Machine-learning estimates, not calculations

Ru(0001) grown on Ti2N(111)
functional: estimated r2SCAN+rVV10
work of separation (WoS): 4.8 J/m^2

Fm-3m Ni(100) on P42/mnm IrO2(110)
functional: estimated r2SCAN+rVV10
work of separation (WoS): 2.9 J/m^2

BiF3(010) grown on CsHgF3(100)
functional: estimated r2SCAN+rVV10
work of separation (WoS): 0.56 J/m^2

LiPb(10-11) grown on Ta2Si(101)
functional: estimated r2SCAN+rVV10
work of separation (WoS): 2.03 J/m^2

BaTe(100) grown on InSb(110)
functional: estimated r2SCAN+rVV10
work of separation (WoS): 0.27 J/m^2

HfS2(0001) grown on tetragonal ZrO2(101)
functional: estimated r2SCAN+rVV10
work of separation (WoS): 0.43 J/m^2

Pnma BaBr2(100) on P42/nmc ZrO2(001)
functional: estimated r2SCAN+rVV10
work of separation (WoS): 0.55 J/m^2

W(110) on ZnTiO3(10−14) (ilmenite structure)
functional: estimated r2SCAN+rVV10
remark: this method failed a lab check: a work of adhesion's change between two substrates
interfacial cleavage energy: 2.11 J/m^2

TiSe(10-10) grown on RuGa2(111)
functional: estimated r2SCAN+rVV10
remark: this method failed a lab check: work of separation
work of separation (WoS): 1.35 J/m^2

Ti(0001) on TiAl-ended Ti3AlN(001) (antiperovskite structure)
functional: estimated r2SCAN+rVV10
remark: this method has passed no lab check, and failed one on pairs that react
interfacial cleavage energy: 3.59 J/m^2

Fm-3m Fe3Si(111) on P-6m2 WC(10-10)
functional: estimated r2SCAN+rVV10
work of separation (WoS): 4.77 J/m^2

TiTc(111) grown on Mg2GeO4(111)
functional: estimated r2SCAN+rVV10
remark: this method failed a lab check: work of separation
work of separation (WoS): 2.43 J/m^2

Ta(110) grown on B2O3(01-11)
functional: estimated r2SCAN+rVV10
remark: this method failed a lab check: work of separation
work of separation (WoS): 1.01 J/m^2

Na(110) on IrO2(101) (rutile structure)
functional: estimated r2SCAN+rVV10
remark: this method has passed no lab check, and failed one on pairs that react
interfacial cleavage energy: 2.24 J/m^2

Al(100) grown on Mg2GeO4(110)
functional: estimated r2SCAN+rVV10
remark: this method failed a lab check: work of separation
work of separation (WoS): 2.14 J/m^2

TaIr3(111) grown on TmTl(111)
functional: estimated r2SCAN+rVV10
work of separation (WoS): 3.48 J/m^2